Values estimated by a neural network for possibly hypothetical materials (not simulated directly):

ML-DFT-r2SCAN run on Y10Hf7Fe28Ru2Rh [F-43m] finished: E_form = -0.10 eV per atom
ML-DFT-r2SCAN run on CaAgSF [P4/nmm] finished: predicted VBM–CBM gap = 1.72 eV
ML-DFT-r2SCAN run on amorphous SiO2/HfO2 gate stack with 75% W–25% Ba oxide dipole layer (remark: a learned potential made the glass; this method failed a lab check; the HfO2 is largely crystalline) finished: change in threshold voltage = -0.631 V
ML-DFT-r2SCAN run on melt-quenched amorphous Ge55Se35S10 (remark: a learned potential made the glass) finished: zero-frequency dielectric constant = 21.1
ML-HSE06+D3 run on RaIn4S7 [Pc] finished: E_form = -0.98 eV per atom
ML-DFT-r2SCAN run on CaLa2Al9 [R-3m] finished: ħω_p = 3.61 eV
ML-DFT-r2SCAN run on sodium tetrafluoroaurate [C2/c] finished: predicted VBM–CBM gap = 2.79 eV
ML-r²SCAN+U run on BiV3O9 [C2/m] finished: static ε_r = 25.9
ML-r²SCAN+rVV10 run on cubic PrHg(110) grown on tetragonal SrNb4O6(001) (remark: this method failed a lab check) finished: separation work = 1.69 J m⁻²
ML-r²SCAN+rVV10 with HSE06 band edges run on Pt(111) on KTaO3(110) (cubic perovskite structure) finished: electron injection barrier = 0.33 eV
ML-DFT-r2SCAN run on RbBiHInP2O9 [P-1] finished: electronic contribution to the dielectric constant = 3.13
ML-DFT-r2SCAN run on ScZrNiIn [P4mm] finished: ħω_p = 3.47 eV
ML-DFT-HSE06 run on melt-quenched amorphous Si0.57Ti0.38Ta0.05O1.012N0.675 (remark: a learned potential made the glass) finished: predicted bandgap with tail states = 2.93 eV
ML-r²SCAN+rVV10 run on ML MoSi2N4 on a Sn(101) electrode finished: unrelaxed separation energy per unit area = 0.29 J m⁻²
ML-DFT-r2SCAN run on AlGa2FeAu2 [Pmm2] finished: predicted VBM–CBM gap = 0.00 eV
ML-DFT-r2SCAN run on SrGa4Co2 [I4/mmm] finished: rigidity modulus = 49 GPa